| Compound | Symmetry | Case | Method | Remark | Result |
|---|---|---|---|---|---|
| AgPd$_{2}$Al$_{5}$O$_{10}$H$_{2}$(10-17) | R-3m, #166 | - | ML-DFT (r2SCAN) | - | work function 4.8 eV |
| ErBi/Cd$_{2}$SeTe(001) metal-semiconductor junction | - | - | ML-r2SCAN with HSE06 band edges | this method failed a lab check; 4f levels left out | electron barrier -0.2 eV |
| orthorhombic Pd$_{3}$S(110)/tetragonal Ni$_{2}$B(101) stack | - | - | ML-r2SCAN+rVV10 | this method failed a lab check | work of separation 3.5 J/m² |
| CuZn$_{2}$AlTe$_{4}$ | I-42m, #121 | lutetium-for-copper substitution, optimal growth conditions for forming the defect | ML-r2SCAN+rVV10 with HSE06 band edges | further charges may be stable | formation energy with Fermi level in mid gap 3.1 eV |
| CdP$_{2}$ | I4$_{1}$22, #98 | aluminum-for-phosphorus substitution | ML-DD-RSH-CAM | further charges may be stable | transition level above valence band (0/-1) 0.8 eV |
| Co$_{4}$Pt(100) | I4/m, #87 | - | ML-BEEF-vdW, on RPBE's structures | - | adsorption energy of H by BEEF-vdW -0.4 eV |
| a-Co-Hf-Al (17 at.% Hf and 7 at.% Al, balance Co) | - | - | ML-DFT (r2SCAN) | a learned potential made the glass | formation energy -0.1 eV/atom |
| Sr$_{7}$CaTi$_{8}$O$_{24}$ | Pm-3m, #221 | - | ML-DFT (r2SCAN) | - | predicted band gap 2.3 eV |
| Cu(111)/HfGeO$_{4}$(112) | - | - | ML-r2SCAN+rVV10 | this method failed a lab check | work of separation 1.6 J/m² |
| Th$_{5}$N | R-3m, #166 | - | ML-DFT (r2SCAN) | - | phonon-limited resistivity at 300 K 42 μΩ cm |
| Sr9Sc3Fe2Ni6Ge16 | C2/m | (20-1) surface | an ML model of the study of adsorption in HSE06+D4 (starting from r2SCAN's structures) | - | adsorption energy of Cl by HSE06+D4 -2.4 eV |
| interface of β-Al$_{0.75}$In$_{0.5}$Ga$_{0.75}$O$_{3}$ with β-Al$_{0.5}$Ga$_{1.5}$O$_{3}$ grown on β-Al$_{0.75}$Ga$_{1.25}$O$_{3}$(−201) | - | - | an ML model of a dielectric-dependent hybrid with spin–orbit coupling | this method failed a lab check | hole barrier from the first layer into the second 0.4 eV |
| Tl$_{4}$Cu$_{5}$Sc$_{9}$S$_{18}$ | P31m, #157 | - | ML-r2SCAN+rVV10 | - | mean electron mass 1.0 m_e |
| Pt3Sn on O-terminated diamond(111) | - | - | ML-r2SCAN with HSE06 band edges | this method failed a lab check | electron barrier 3.7 eV |
| Ni2SnO4 | Imma | - | ML-DFT (r2SCAN) | - | mean lattice thermal conductivity with one isotope of each element at 300 K by the Boltzmann equation in r2SCAN 24 W/(m K) |
| monolayer MoSSe (S side down) on Ir(110) | - | - | ML-r2SCAN+rVV10 | - | unrelaxed work of separation 1.9 J/m² |
| Sc6SeO12 | R-3 | Li on Sc's site, in the growth that favours it most | ML-r2SCAN with HSE06 band edges | further charges may be stable | formation energy with Fermi level in mid gap 1.7 eV |
| Li$_{6}$Mn$_{7}$Cr$_{3}$Ga$_{3}$S$_{16}$ | P2, #3 | - | ML-DFT (r2SCAN) | - | mean electron mass 4 m_e |
| rhombohedral Bi$_{4}$Te$_{3}$(10-14)/hexagonal BN(0001) | - | - | ML-r2SCAN+rVV10 with HSE06 band edges | - | valence offset (film less substrate) 2.5 eV |
| non-crystalline germanium titanium boron oxide (Ge$_{0.61}$Ti$_{0.26}$B$_{0.13}$O$_{1.935}$) | - | - | ML-r2SCAN with HSE06's shift | a learned potential made the glass; this method failed a lab check | predicted Tauc gap 4.8 eV |
| Sr$_{3}$LaWN$_{5}$(010) | P2/c, #13 | - | ML-DFT (r2SCAN) | - | ionization energy 2.4 eV |
| Si(BO$_{3}$)F | R3, #146 | - | ML-DFT (r2SCAN) | - | mean electron mass 0.6 m_e |
| LiAl$_{3}$GeSb$_{2}$ | Imm2, #44 | - | ML-r2SCAN+rVV10 | - | static permittivity 14 |
| ScPdTl2 | Cmcm | - | ML-DFT-PBEsol | - | phonon-limited resistivity at 300 K 38 μΩ cm |